According to ML-DFT-HSE06, a nitrogen-for-tellurium substitution (N_Te) in MgCdTe2 [P3m1, trigonal] (remark: further charges may be stable) has a charge-state transition level (0/−1) referenced to the VBM of 0.2 eV.
At the ML-r2SCAN+rVV10 with HSE06 band edges level, a rubidium vacancy (V_Rb) in rubidium strontium fluoride (RbSrF3) [Pnma, orthorhombic] (remark: further charges may be stable) shows a charge-state transition level (0/−1) referenced to the VBM of 2.3 eV.
At the ML-r2SCAN with HSE06 band edges level, a lithium-for-beryllium substitution (Li_Be) in Be2Si2As3P [C2, monoclinic] (remark: further charges may be stable) shows a charge-state transition level (0/−1) referenced to the VBM of 0.0 eV.
At the ML-r2SCAN+rVV10 with HSE06 band edges level, hydrogen at an interstitial site (H_i) in Au2O(SeO3)2 [Pba2, orthorhombic] (remark: further charges may be stable) shows a charge-state transition level (0/−1) referenced to the VBM of 2.5 eV.
At the ML-DFT-HSE06 level, a selenium-for-fluorine substitution (Se_F) in krieselite (Al2GeO4F2) (remark: further charges may be stable) shows a charge-state transition level (0/−1) referenced to the VBM of 4.0 eV.
According to ML-DFT-HSE06, a gold-on-indium antisite (Au_In) in AuInZrS4 [Imma, orthorhombic] (remark: further charges may be stable) has a charge-state transition level (0/−1) referenced to the VBM of 0.4 eV.
According to ML-r2SCAN+rVV10 with HSE06 band edges, interstitial H in LiCu2SbS4 [I-4] (remark: further charges may be stable) has a charge-state transition level (0/−1) referenced to the VBM of 0.9 eV.
According to ML-DFT-HSE06, a sulfur vacancy (V_S) in MgBeS2 [P-4m2, tetragonal] (remark: further charges may be stable) has a charge-state transition level (0/−1) referenced to the VBM of 4.1 eV.
According to ML-r2SCAN with HSE06 band edges, a carbon-for-oxygen substitution (C_O) in Y2Mo4O15 [P21/c, monoclinic] (remark: further charges may be stable) has a charge-state transition level (0/−1) referenced to the VBM of 3.7 eV.
At the ML-DD-RSH-CAM level, a lithium-for-zinc substitution (Li_Zn) in zinc gallium oxide (ZnGa2O4) [Fd-3m, cubic] (remark: further charges may be stable) shows a charge-state transition level (0/−1) referenced to the VBM of 1.8 eV.
According to ML-r2SCAN with HSE06 band edges, a nitrogen-for-oxygen substitution (N_O) in lanthanum cobaltate (LaCoO3) [Pnma, orthorhombic] (remark: further charges may be stable) has a charge-state transition level (0/−1) referenced to the VBM of 2.1 eV.
At the ML-r2SCAN with HSE06 band edges level, a lithium-for-magnesium substitution (Li_Mg) in Cu2MgSiSe2S2 [Fmm2, orthorhombic] (remark: further charges may be stable) shows a charge-state transition level (0/−1) referenced to the VBM of 0.1 eV.